Estimates, from a fitted model

The ML-estimated heat of formation of BaAsS₃ has a value of -1.20 eV/atom.

The ML-estimated specific electrical resistance of Pt₂NdB₂C has a value of 115 μΩ cm.

The ML-estimated elastic constant c44 of Pd₂.₇Ag₀.₃Au intermetallic has a value of 33.6 GPa.

The ML-estimated work function φ of barium telluride (BaTe₆) (#221) has a value of 4.74 electronvolts.

The ML-estimated bandgap of Cu1.9Zn0.1Se has a value of 1.6 eV.

The ML-estimated heat of formation of neodymium copper sulfide (Nd₆CuS₁₀) has a value of -2.11 eV/atom.

The ML-estimated Debye temperature Θ_D of Cr₀.₂₅W₀.₇₅ intermetallic has a value of 387 K.

The ML-estimated bandgap of HgEuGeS₄ has a value of 2.3 eV.